Calculated results with some random noise added

According to approximate HSE06, C on O's site next to Sr on Hf's site in polar orthorhombic HfO2 has a transition level above valence band (-1/-2) of 3.51 eV.
According to approximate r2SCAN, K atom at an interstitial site with charge +1 in SiC (3C, unpaired electrons: 2) (remark: If the spin changes on the way, to 0 unpaired electrons, the barrier in r2SCAN could be as low as 1.42 eV; If the spin changes on the way, to 0 unpaired electrons, the barrier in HSE06 could be as low as 1.24 eV) has a migration barrier (in all three dimensions) of 0.75 eV.